Estimated by a model fitted to DFT

4H-CSi in No. 186, vanadium replacing Si complexed with K replacing Si by surrogate HSE06 hybrid DFT => binding energy (positive if they attract) (K_Si(-1) + vanadium_Si(0) → K_Si–vanadium_Si(-1)) 1.14 eV
monoclinic HfO2 in P21/c, 1NN complex of La on the Hf sublattice with Si substituting for O by estimated HSE06 => binding energy of the neutral pair 3.15 eV